Approximate values: calculated results with some random noise added.

Going by approximate HSE06, the metastable acceptor ionization energy (0/-) for Mg at the Al position next to Ge at the Al position in alpha-Al2O3 should be about 6.22 eV.
In approximate r2SCAN, the metastable (6+/5+) CTL above the VBM associated with a vacancy on the O sublattice next to N at the O position in cassiterite (SnO2) (remark: N_O–v_O(+6) may not be converged; the host may rearrange around N_O–v_O(+6)) is -0.92 eV.
Checked the approximate r2SCAN E_bind for (C_O–Mg_Hf)^{4+} from C_O^{6+} + Mg_Hf^{2-} (positive if bound) for Mg at the Hf position next to C at the O position in monoclinic HfO2 (remark: the host may rearrange around C_O–Mg_Hf(+4); C_O–Mg_Hf(+4) may not be converged; the host may rearrange around C_O(+6); C_O(+6) may not be converged) and got about 4.2 eV.
Evaluating the highest TS energy among impurity hops for migration of the Al_Zr–V_Zr pair in rock-salt ZrN (remark: The lowest form has the vacancy as far from the guest as the definition allows, so they may repel, and be kept together only by the definition) with approximate r2SCAN gives about 2.24 eV.
If approximate HSE06 is used for interfacial Si occupying Al or Ga lattice sites in the AlN/GaN(0001) heterostructure (sheet concentration of 2.85×10¹⁴ atoms/cm²), the resulting E(Ga site, 1st atomic layer of GaN) − E(main interface site) is 0.1 eV.
